Surrogate-model predictions

1. monoclinic HfO2, K on Hf's site next to interstitial Co: estimated HSE06 (remark: shallow levels aren't counted) energy of the +2/+1 transition above the valence band top 1.02 eV